1. Ca2Cu4PN3 (space group P-4m2): ML-r²SCAN shear modulus G 59 GPa
2. Ca2GaN (space group P21/c): ML-r²SCAN shear modulus G 27.5 GPa